ML-r2SCAN with HSE06 band edges gives W on Dy's site in Dy2WO6 [P2/c] (in the growth that favours it most) (remark: further charges may be stable) a ΔH_f (E_F = E_VBM + E_g/2) of -1.41 eV.
an ML model of the study of a defect (r2SCAN+rVV10, against HSE06's band edges, with one trapped carrier's self-interaction removed) gives a titanium dopant on a selenium site in ordered Mg0.5Zn0.5Se [Pmn21] (remark: further charges may be stable) a ΔH_f of the defect at E_F = E_VBM + E_g/2 in its most favorable growth limit of 3.53 eV.